Neural-network predictions for real and hypothetical materials (not calculations).

[ML-HSE06+SOC] In0.5Al0.4375Ga0.0625As/AlAs0.375Sb0.625 on In0.9375Ga0.0625P(001) (remark: this method failed a lab check): hole barrier from the first layer into the second = -0.41 eV